Task: estimate the ML-r2SCAN meta-GGA result for a (10-10)-oriented SnTa3O6 surface (No. 173).
Answer: E_vac − E_F 4.22 eV